Learned estimates of DFT results for possibly hypothetical materials (not first-principles results):

N substituting for Se in cubic NaPrSe2 (#227) was studied in ML-r2SCAN+rVV10 with HSE06 band edges (remark: further charges may be stable; 4f levels left out), where its transition level above valence band (0/-1) equals 0.48 eV.
Y on Ce's site in CeO2 (Fm-3m) was studied in ML-r2SCAN with HSE06 band edges (remark: further charges may be stable), where its transition level above valence band (0/-1) equals 0.72 eV.
Be substituting for Ge in monoclinic TiGe11N16 (#6) was studied in ML-r2SCAN with HSE06 band edges (remark: further charges may be stable), where its transition level above valence band (0/-1) equals 0.92 eV.
A missing Ag atom in orthorhombic BiAgPtS3 (#19) was studied in ML-r2SCAN with HSE06 band edges (remark: further charges may be stable), where its transition level above valence band (0/-1) equals 0.00 eV.